Values estimated by a neural network for possibly hypothetical materials:

Task: estimate the ML-r²SCAN+rVV10 result for amorphous Ta₀.₄₆Zr₀.₂₈La₀.₂₆O₂.₁ (remark: a learned potential made the glass).
Answer: elastic modulus 100 GPa